crystal & theory & remark & ρ [g/cc] \\
\hline
amorphous Ga74Ge14Zn12 oxide & ML-r2SCAN+rVV10 & a learned potential made the glass & 5.12 \\
melt-quenched amorphous Si0.4Al0.3Y0.3O1.411N0.192 & ML-r2SCAN+rVV10 & a learned potential made the glass & 3.59 \\